orthorhombic Zn2Cr2CdSe6 (space group Fmm2) by ML-r2SCANh -> static dielectric constant 11.9
non-crystalline Zr0.32Ge0.08As0.39Se0.21 by ML-r2SCAN with HSE06's shift (remark: a learned potential made the glass; this method failed a lab check) -> estimated Tauc gap 1.82 eV
tetragonal Pt14Au (space group P4_2/mnm), (001) facet by ML-r²SCAN -> work function 5.38 eV
monoclinic Rb3KTiO4 (space group P2_1/c), (001) facet, from the bulk band edges by ML-r²SCAN -> ionization energy 3.36 eV